Estimated by a model fitted to DFT

compound & case & functional & remark & transition level below conduction band (-2/-3) [eV] \\
\hline
polar orthorhombic HfO2 & B at a Hf site paired with Zr replacing a Hf atom & surrogate HSE06 & shallow levels aren't counted & 0.61 \\